Machine-learning estimates, not calculations

| formula | theory | remark | work of separation W$_{sep}$ [J m⁻²] |
|---|---|---|---|
| Mg(10$\bar{1}$0) (P6$_{3}$/mmc)/Cu(100) (Fm$\bar{3}$m) | ML-estimated r2SCAN+rVV10 | - | 2.4 |
| Im-3m Ir3Ge7(100) on Fm-3m LiH(100) | ML-estimated r2SCAN+rVV10 | this method failed a lab check: work of separation | 1 |
| LaSb(100) (Fm$\bar{3}$m)/HoTe(100) (Fm$\bar{3}$m) | ML-estimated r2SCAN+rVV10 | - | 0.8 |
| Ag$_{2}$O$_{3}$(110) (Fdd2)/ScAlN$_{2}$(010) (Pmc2$_{1}$) [wurtzite (10-10)] | ML-estimated r2SCAN+rVV10 | - | 3.5 |
| Bi$_{2}$O$_{2}$S(110) (Pnnm)/LaCuO$_{2}$(01$\bar{1}$2) (R$\bar{3}$m) | ML-estimated r2SCAN+rVV10 | - | 1 |
| R-3m PdCoO2(0001) on Fm-3m TaC(100) | ML-estimated r2SCAN+rVV10 | - | 4 |
| VB(001) (Cmcm)/YSb(100) (Fm$\bar{3}$m) | ML-estimated r2SCAN+rVV10 | - | 1.9 |
| Pm-3m MgAg(110) on P21212 Pd7Se4(110) | ML-estimated r2SCAN+rVV10 | - | 2.3 |
| Fm-3m LaMg3(110) on Pnma Ba3GeO(010) | ML-estimated r2SCAN+rVV10 | this method failed a lab check: work of separation | 1.1 |
| PdCu$_{3}$(100) (Pm$\bar{3}$m)/Nb(110) (Im$\bar{3}$m) | ML-estimated r2SCAN+rVV10 | - | 4 |
| Ag(110) (Fm$\bar{3}$m)/MgSiAs$_{2}$(001) (I$\bar{4}$2d) | ML-estimated r2SCAN+rVV10 | this method failed a lab check: work of separation | 1.4 |
| TbAs(100) (Fm$\bar{3}$m)/AuZn(100) (Pm$\bar{3}$m) | ML-estimated r2SCAN+rVV10 | - | 1.5 |